amorphous 57SiO2–31MgO–12TiO2 (mol%)
functional: an ML model of a learned potential
volumetric mass density: 2.57 g/cm^3

Pt9O10Ge8(001) slab (Cm, No. 8)
functional: ML-RPBE
adsorption energy of OH calculated with the RPBE functional: 0.33 eV

ordered Mg0.25Zn0.25Cd0.5O (R3m, No. 160)
functional: ML-HSE
estimated band gap Eg: 1.77 eV

amorphous As56S44
functional: ML-HSE
remark: a learned potential made the glass
estimated band gap Eg excluding band-tail states: 2.30 eV

Al0.5625Ga0.4375Sb/In0.9375Al0.0625As0.75Sb0.25 on GaSb(001)
functional: ML-HSE06 + spin-orbit coupling
remark: this method failed a lab check
band offset VBM(Al0.5625Ga0.4375Sb) − VBM(In0.9375Al0.0625As0.75Sb0.25): 0.14 eV

H4Si3O4 (P21)
functional: ML-r2SCAN+rVV10
estimated band gap Eg: 6.43 eV

Sc5Ti3Sb4As3Se3 (P-3m1, No. 164)
functional: ML-r²SCAN
plasma frequency: 2.24 eV

Tl(0001) on Sr-ended SrHfO3(101) (orthorhombic perovskite structure)
functional: ML-r2SCAN+rVV10 with HSE06 band edges
φBn: 2.74 eV